# Neural-network predictions for possibly hypothetical materials (not first-principles results)

| formula | method | remark | n-type Schottky barrier height [eV] |
|---|---|---|---|
| Zr (0001) (P6_3/mmc) on a CaMg2Sb2 (0001) (P-3m1) substrate | ML-r²SCAN+rVV10 with HSE06 band edges | this method failed a lab check | 0.3 |
| YNi2 (111) (Fd-3m) on a ZrO2 (111) (Fm-3m) substrate | ML-r²SCAN+rVV10 with HSE06 band edges | this method failed a lab check | 0.8 |
| ZrSiS (001) (P4/nmm) on a MgBr2 (0001) (P-3m1) substrate | ML-r²SCAN+rVV10 with HSE06 band edges | this method failed a lab check | 2.4 |
| Fm-3m VH2(111) on R-3m CdCl2(0001) | ML-r²SCAN+rVV10 with HSE06 band edges | this method failed a lab check | 0.4 |